A fitted model's guesses (not simulated directly).

Sc2Ni3Al in P63/mmc by ML-r2SCAN meta-GGA -> ε2^inter(1.25 eV) 34